monoclinic WEuO4F (No. 14) | ML-DFT (r2SCAN) | effective mass of holes 9.8 m0
I41/amd Sn(101) on I-4 InSbS4(100) | ML-r2SCAN+rVV10 with HSE06 band edges (remark: this method failed a lab check) | barrier height ΦBn 0.92 eV
Ga dissolved in Pd at 800 K | ML-DFT (r2SCAN) | segregation free energy at grain boundaries (ΔF_seg) -0.25 eV
VH2/AlN (0001) contact | ML-DFT (r2SCAN) | interface energy E_int 1.51 J/m2
hexagonal Bi2TeS2 (No. 174) | ML-r2SCAN+D4 | formation enthalpy -0.34 eV atom⁻¹
cubic Ta9Zr2Hf4N13 (No. 221), (211) face | ML-DFT (r2SCAN) | CO adsorption energy (r2SCAN) -2.54 eV
trigonal Zn2Te3 (No. 152) | ML-hybrid DFT (HSE06) | estimated VBM–CBM gap 1.42 eV
monoclinic Al2Ag2Te3S (No. 5), silicon on the aluminum site, growth conditions giving the lowest defect formation energy | ML-r2SCAN+rVV10 with HSE06 band edges (remark: further charges may be stable) | ΔHf (EF = E_VBM + Eg/2) 0.93 eV